An isolated Zn impurity in fcc Ta was studied in ML-r²SCAN, where its dissolution energy from the elemental solute equals 0.25 eV.